1. bismuth bromide in R-3, #148: ML-r2SCAN+rVV10 shifted to the HSE06 gap α at 589 nm (direct transitions only) 0.0 per μm
2. SbIrSe$_{2}$S in Pnma, #62: ML-HSE06+D3 predicted fundamental gap including spin–orbit effects 1.06 eV
3. V$_{12}$CrCo$_{3}$ in Pmmm, #47: ML-DFT (r2SCAN) T$_{MF}$ 130 K
4. CsMgTaO$_{4}$ in Pbcm, #57: ML-r2SCAN + spin-orbit coupling k-linear spin-splitting coefficient of the valence band 0.0000 eV Å
5. CsTlFe$_{2}$Br$_{8}$ in R-3, #148: ML-r2SCAN+rVV10 shifted to the HSE06 gap predicted excess of the optical onset over the energy gap 0.036 eV
6. Ta3WIn8 in Immm: ML-DFT (r2SCAN) L* value 77.1
7. Ag$_{2}$BTeGe$_{4}$ in P1, #1: ML-r2SCAN+rVV10 DOS at E$_{F}$ 0.232 per eV per atom
8. Ba6RhAgPd2 in R3: ML-DFT (r2SCAN) predicted fundamental gap including spin–orbit effects 0.00 eV
9. Mg$_{6}$Sn$_{2}$HgS$_{11}$ in P2$_{1}$/m, #11: ML-r2SCAN+rVV10 average phonon frequency ⟨ω⟩ 217 cm^-1
10. Ce$_{3}$MgAlS$_{7}$ in P6$_{3}$, #173: ML-DFT (r2SCAN) energy of the next same-spin conduction band above the lowest conduction band 0.00 eV
11. TlPoO$_{2}$(OH) in P-1, #2: ML-DFT (r2SCAN) ΔE to next CB 0.44 eV
12. Sr$_{2}$AcPt$_{2}$In$_{2}$ in P6/mmm, #191: ML-DFT (r2SCAN) DOS at E$_{F}$ 0.76 per eV per atom
13. Rb$_{4}$NaSnWO$_{3}$F$_{9}$ in R3m, #160: ML-DFT (r2SCAN) electron density-of-states effective mass 11.5 m_0
14. La$_{4}$NiGe$_{6}$Ir in P-6, #174: ML-DFT (r2SCAN) 450 nm reflectance 46.7 %
15. HfZrCo$_{2}$ in Amm2, #38: ML-DFT (r2SCAN) 650 nm reflectance 56.5 %
16. LaGaO$_{3}$(100) [Pnma] on a BiTaO$_{4}$(100) [Pnna] substrate, fit 2: ML-r2SCAN+rVV10 interface dipole -0.44 eV